Surrogate-model predictions

{"compound": "P63/mcm Zr5Si3(10-10) on Fm-3m ThO2(110)", "method": "ML-r2SCAN+rVV10", "remark": "this method failed a lab check: work of separation", "work of separation [J/m²]": 1.9}
{"compound": "Sn(100)/Rb2Se(111) stack", "method": "ML-r2SCAN+rVV10", "remark": "this method failed a lab check: work of separation", "work of separation [J/m²]": 0.2}
{"compound": "CrB(111)/InSe(0001) [P63/mmc] stack", "method": "ML-r2SCAN+rVV10", "remark": "this method failed a lab check: work of separation", "work of separation [J/m²]": 0.6}
{"compound": "CuTe(001)/BaAg2(011) stack", "method": "ML-r2SCAN+rVV10", "work of separation [J/m²]": 0.9}
{"compound": "RuO2(110)/PbCl2(100) stack", "method": "ML-r2SCAN+rVV10", "remark": "this method failed a lab check: work of separation", "work of separation [J/m²]": 0.9}
{"compound": "AgGaSe2(101)/Rh2S3(100) stack", "method": "ML-r2SCAN+rVV10", "work of separation [J/m²]": 0.6}
{"compound": "Pm-3m PrHg(110) on P4/mmm MnPt(110)", "method": "ML-r2SCAN+rVV10", "work of separation [J/m²]": 2.6}
{"compound": "YCrO3(100)/Ba4As2O(001) stack", "method": "ML-r2SCAN+rVV10", "work of separation [J/m²]": 1.4}
{"compound": "P63/mmc LiO(11-20) on R-3m Sr3V2O8(01-12)", "method": "ML-r2SCAN+rVV10", "work of separation [J/m²]": 1.2}
{"compound": "CoB(001)/Hf3Te2(001) stack", "method": "ML-r2SCAN+rVV10", "work of separation [J/m²]": 1}
{"compound": "MnGa(001)/W2B(211) stack", "method": "ML-r2SCAN+rVV10", "work of separation [J/m²]": 4.6}
{"compound": "TiO(20-1)/MgAg(100) stack", "method": "ML-r2SCAN+rVV10", "work of separation [J/m²]": 1.6}
{"compound": "Ti2N(110)/KBr(100) stack", "method": "ML-r2SCAN+rVV10", "remark": "this method failed a lab check: work of separation", "work of separation [J/m²]": 0.6}
{"compound": "P63/mmc Ti(10-11) on Pm-3m Cu3Au(100)", "method": "ML-r2SCAN+rVV10", "work of separation [J/m²]": 4.2}
{"compound": "ZrC(100)/TmOI(001) stack", "method": "ML-r2SCAN+rVV10", "remark": "this method failed a lab check: work of separation", "work of separation [J/m²]": 0.4}
{"compound": "V2AlC(0001)/CdZnTe2(100) [zincblende (110)] stack", "method": "ML-r2SCAN+rVV10", "remark": "this method failed a lab check: work of separation", "work of separation [J/m²]": 2.2}